compound	space group	system	functional	remark	result
Ca5Au3 contact to GaN(0001)	-	-	ML-r²SCAN	-	interfacial energy per unit area (γ_int) 1.0 J/m²
HfZrNiP	P21/m, monoclinic	-	ML-r²SCAN	-	plasma frequency 3.1 eV
NbTaOx glass (Nb:Ta = 64:36)	-	-	ML-r2SCAN+rVV10	a learned potential made the glass	density 5.2 g cm⁻³
Hf3Rh5 contact to Ge(110)	-	-	ML-r2SCAN with HSE06 band edges	this method failed a lab check	Schottky barrier Φ_n 0.6 eV
Y2Rh2In	C2/c	(101) surface	ML-r²SCAN	-	work function 3.7 eV
bilayer PtS3	-	-	ML-r2SCAN+rVV10	this method failed a lab check	work of separation 0.33 J/m²
NaMn3Cr4O12	C2/m, monoclinic	-	ML-r2SCAN+U	-	predicted energy gap 0.2 eV
C10H18P8NiO2	P-1, triclinic	-	ML-r2SCAN+rVV10	-	electron band mass 6 m₀
Rb3SrMg2F9	P-3m1, trigonal	-	ML-r²SCAN	-	compression modulus 60 GPa
amorphous SiO2/HfO2 with an oxide layer of 50% Ho and 50% Tl	-	-	ML-r²SCAN	a learned potential made the glass; this method failed a lab check; the HfO2 is largely crystalline	shift in threshold voltage -0.78 V
Mg2TaPt3Sb3	Cc, monoclinic	(010) surface	ML-r2SCAN+rVV10	-	surface formation energy 1.4 J/m²
RuAl(110) on LaInO3(100) (orthorhombic perovskite structure)	-	-	ML-r2SCAN+rVV10	this method failed a lab check	work of separation 2.0 J/m²
Ba2Ca4Mg2TiZn2P8	P-1, triclinic	-	ML-HSE06	-	predicted energy gap 1.4 eV
amorphous Ti60Nb24Si16 oxide	-	-	ML-r2SCAN+rVV10	a learned potential made the glass	density 3.8 g cm⁻³
ZrWN	P4/nmm, tetragonal	(001) surface	ML-r²SCAN	-	hydrogen adsorption energy calculated with the r²SCAN functional 0.4 eV
Sr6TeSe3S2	C2/m, monoclinic	-	ML-r2SCAN+rVV10	-	electron band mass 0.4 m₀
As0.57Se0.36Ge0.07 glass	-	-	an ML model of a learned potential	-	density 4.3 g cm⁻³
Se0.43Ge0.34Sb0.23 glass	-	-	ML-r2SCAN+rVV10	a learned potential made the glass	E_form -0.1 eV per atom
amorphous Ge14S33Te53	-	-	ML-r2SCAN+D3	a learned potential made the glass	predicted E_gap (excl. tail states) 1.2 eV
SnW2CuB3	Cmcm	-	ML-r²SCAN	-	compression modulus 193 GPa
YSr2Ge4Se	I4/mcm	neutral Se vacancy, Se-rich	ML-r2SCAN+rVV10	-	formation energy E_f 4.6 eV
Te0.61Ge0.24S0.15 glass	-	-	ML-r2SCAN with HSE06's shift	a learned potential made the glass; this method failed a lab check	predicted E_Tauc 0.7 eV
cubic DyNiSb(110)/orthorhombic Mo2C(010)	-	-	ML-r2SCAN+rVV10	this method failed a lab check	work of separation 3.1 J/m²
BaSc2Pt2	I4/mmm, tetragonal	-	ML-r²SCAN	-	plasma frequency 3.1 eV